Rough figures, taken from calculations and perturbed at random.

The approximate r²SCAN segregation energy at the most favorable site for Cu alloyed with W (T = 400 K) is about -0.38 eV.
Based on approximate r²SCAN+rVV10, the work per unit area to separate the interface into two free surfaces for cubic ScPd3(100) on top of TiSi2(010) [Cmcm] is estimated at 3.98 J m-2.
Within the approximate r²SCAN approximation, the segregation energy at the most favorable site for Ir in Ru at 900 K takes the value 0.0 eV.
Note on the InxGa1−xP (x = 0.25)/GaAs interface, strained to GaAs (001): valence band lineup (In0.25Ga0.75P measured from GaAs) with approximate HSE06 + spin-orbit coupling is about -0.37 eV.
When MgBr2 on MoTe2 (remark: this method failed a lab check: barrier for holes) is treated with approximate r²SCAN+rVV10 with HSE06 band edges, the valence band lineup (MoTe2 measured from MgBr2) is about 3.5 eV.
